Rough figures, taken from calculations and perturbed at random

According to approximate HSE06, Ga on Zr's site next to Ga on Zr's site in monoclinic ZrO2 has a binding energy (Fermi level at mid-gap) of 0.02 eV. At the approximate HSE06 level, a nearest-neighbor pair of substitutional Mg on the Zn sublattice and Hf at an In site in crystalline InGaZnO4, with Ga and Zn ordered in rows shows a binding energy (positive if they attract) (Hf_In(+1) + Mg_Zn(0) → Hf_In–Mg_Zn(+1)) of 0.15 eV.